Machine-learning estimates, not calculations

{"formula": "ZnTe", "sg": "F-43m", "case": "lithium interstitial beside manganese substituting for zinc", "xc": "surrogate HSE06", "binding energy (positive if they attract) (Mn_Zn(0) + Li_i(+1) → Mn_Zn–Li_i(+1)) [eV]": 0.14}